Calculated results with some random noise added

Q: What does approximate HSE06 give for Ca replacing a Hf atom next to substitutional Mg on the Hf sublattice in monoclinic HfO2 (P21/c) (remark: the host may rearrange around Ca_Hf–Mg_Hf(0); the host may rearrange around Ca_Hf(0))?
A: The binding energy of the complex formed via Ca_Hf(0) + Mg_Hf(0) → Ca_Hf–Mg_Hf(0) is 1.05 eV.

Q: What does approximate HSE06 give for C substituting for O adjacent to a single Ge atom replacing Al in α-Al2O3 (remark: C_O–Ge_Al(+7) can rearrange into a lower defect; C_O–Ge_Al(+7) is lower with its parts further apart; C_O–Ge_Al(+7) may not be converged; the host may rearrange around C_O–Ge_Al(+7); C_O(+6) may not be converged)?
A: The binding energy (positive if they attract) (C_O(+6) + Ge_Al(+1) → C_O–Ge_Al(+7)) is -3.38 eV.